Estimated by a model fitted to DFT

tetragonal LaOCl(001)/monoclinic BiVO4(010) junction
functional: ML-r²SCAN+rVV10
work per unit area to separate the interface into two free surfaces: 0.3 J m-2